Learned estimates of DFT results for possibly hypothetical materials (not first-principles results):

At the ML-r²SCAN+rVV10 level, the LiPb(11-20)/CuGaSe<sub>2</sub>(110) interface, lattice match 2 (remark: this method failed a lab check) shows a work of separation of 0.73 J/m². According to ML-HSE06+SOC, an InAs<sub>0.875</sub>P<sub>0.125</sub>/AlAs heterostructure, strained to GaAs (001) (remark: this method failed a lab check) has a hole barrier from the first layer into the second of 0.83 eV. At the ML-r²SCAN with HSE06 band edges level, the Nb<sub>3</sub>Ge/AlP(110) interface (remark: this method failed a lab check) shows an electron barrier of 0.59 eV. According to ML-r2SCAN, the (11-22) facet of BiTiHfAs (#187) has a work function of 3.95 eV. According to ML-r²SCAN+rVV10, ScGaSe2S (#15) has a hole mass of 0.71 m_e. According to ML-r²SCAN+U and HSE06, HfSbPO<sub>6</sub> (#102) has a static permittivity of 21.2. According to ML-r2SCAN, SrNi4As2 (Cmmm) has a predicted band gap of 0.00 eV. At the ML-r2SCAN level, the CoSn<sub>2</sub>/AlGaN<sub>2</sub>(000-1) interface shows an interface energy of 1.76 J/m².